These calculated values have been blurred a little, so none is exact

compound, space group, system, functional, remark, result
HfSiO4, I41/amd, F on O's site next to La on Hf's site, approximate HSE06, -, binding energy (positive if they attract) (between neutral defects) 6.4 eV
alpha-Al2O3, R-3c, Mg on Al's site next to interstitial Cu, approximate HSE06, Mg_Al–Cu_i can rearrange into a lower defect, binding energy (positive if they attract) (Mg_Al(-1) + Cu_i(+1) → Mg_Al–Cu_i(0)) 1.12 eV
4H-SiC, P63mc, "vanadium (V, which isn't a vacancy) on Si's site next to interstitial F", approximate HSE06, -, binding energy (positive if they attract) (between neutral defects) 2 eV
monoclinic Ga2O3, -, complex formed by a substitutional Si impurity at the Ga site and a substitutional Ca impurity at the Ga site, approximate HSE06, -, transition level above valence band (+1/0) 0.54 eV
ordered Hf0.5Zr0.5O2, Pc, "complex formed by a substitutional Ti impurity at the Hf site and a substitutional N impurity at the O site, ordered arrangement of the alloy atoms", approximate HSE06, -, binding energy (positive if they attract) (N_O(-1) + Ti_Hf(-1) → N_O–Ti_Hf(-2)) -0.4 eV
hexagonal La2O3, -, interstitial O, approximate HSE06, the host may rearrange around O_i(+2), transition level above valence band (+2/0) 0.7 eV
GaN, -, complex formed by a substitutional Mn impurity at the Ga site and a substitutional As impurity at the N site, approximate HSE06, -, transition level below conduction band (+2/+1) 3.21 eV
hexagonal BN, P6_3/mmc, "O diffusing interstitially, neutral", approximate HSE06, -, migration barrier (within the (0 0 1) plane) 1.02 eV
monoclinic ZrO2, P2_1/c, complex formed by a substitutional N impurity at the O site and a substitutional C impurity at the O site, approximate HSE06, C_O–N_O(+7) may not be converged; a level of C_O–N_O may be missing, transition level above valence band (+7/+5) 0.24 eV
Si, Fd-3m, "S migration by the vacancy mechanism, diamond-cubic, on Si's site, paired with a vacancy of Si, charge +1, unpaired electrons: 1", approximate HSE06, "The lowest form's or the saddle's largest moves, in the smaller cell and then in HSE06, add up to over 0.8 Å, so HSE06's value is less sure", migration barrier (in all three dimensions) 2 eV
m-HfO2, -, complex formed by a substitutional W impurity at the Hf site and a substitutional C impurity at the O site, approximate HSE06, C_O–W_Hf can rearrange into a lower defect, binding energy (positive if they attract) (C_O(+1) + W_Hf(+1) → C_O–W_Hf(+2)) 1.85 eV
rhombohedral YOF, R-3m, "W diffusing interstitially, +2 charge state", approximate HSE06, "In r2SCAN the search met a form with two or more host atoms on other elements' sites, 3.1 eV under the path's top", migration barrier (within the (0 0 1) plane) 4.86 eV
zinc-blende GaAs, F-43m, Ga on As's site next to Si on As's site, approximate HSE06, -, transition level above valence band (0/-1) 0.62 eV
CaF2, Fm-3m, complex formed by H at an interstitial site and a substitutional La impurity at the Ca site, approximate HSE06, La_Ca–H_i(+2) is lower with its parts further apart, binding energy (positive if they attract) (Fermi level at the host's own trapped hole's level) -0.98 eV
MgO, Fm-3m, Sc on Mg's site next to interstitial H, approximate HSE06, -, binding energy (positive if they attract) (Fermi level at the conduction band's bottom) 1.18 eV
α-quartz SiO2, P3_221, complex formed by a substitutional P impurity at the Si site and a substitutional F impurity at the O site, approximate HSE06, -, binding energy (positive if they attract) (F_O(-1) + P_Si(-1) → F_O–P_Si(-2)) 0.22 eV
zinc-blende Si0.5Ge0.5, -, "complex formed by H at an interstitial site and a Ge vacancy defect, ordered arrangement of the alloy atoms", approximate HSE06, v_Ge–H_i(-2) can rearrange into a lower defect; v_Ge(-1) can rearrange into a lower defect, binding energy (positive if they attract) (v_Ge(-1) + H_i(-1) → v_Ge–H_i(-2)) 1.77 eV
AlN, -, complex formed by a substitutional Ti impurity at the Al site and a substitutional Hf impurity at the Al site, approximate HSE06, -, binding energy (positive if they attract) (Fermi level at the conduction band's bottom) 0.81 eV
GaSb, -, complex formed by a Ga antisite on the Sb site and a Ga antisite on the Sb site, approximate HSE06, Ga_Sb(-1) may not be converged, binding energy (positive if they attract) (Ga_Sb(-2) + Ga_Sb(-1) → Ga_Sb–Ga_Sb(-3)) -0.26 eV
rutile GeO2, P4_2/mnm, "P diffusing interstitially, +3 charge state", approximate r2SCAN, -, migration barrier (in all three dimensions) 2.34 eV
cubic diamond (C), -, complex formed by a substitutional S dopant and a substitutional O dopant, approximate HSE06, O_C–S_C(-2) has rearranged away from the named sites, binding energy (positive if they attract) (O_C(-2) + S_C(0) → O_C–S_C(-2)) 6.27 eV
InGaZnO4, P2/m, "complex formed by a Ga vacancy defect and a Zn antisite on the Ga site, ordered arrangement of the alloy atoms", approximate HSE06, Zn_Ga–v_Ga(-4) may not be converged; v_Ga can rearrange into a lower defect, binding energy (positive if they attract) (Fermi level at the conduction band's bottom) -1.41 eV
CdTe, -, complex formed by a substitutional As impurity at the Te site and a substitutional Ag impurity at the Cd site, approximate HSE06, the host may rearrange around Ag_Cd–As_Te(0), binding energy (positive if they attract) (between neutral defects) 0.59 eV
2H-WSe2, P6_3/mmc, complex formed by a W vacancy defect and a W vacancy defect, approximate HSE06, the host may rearrange around v_W–v_W(-1), transition level below conduction band (-1/-2) 0.51 eV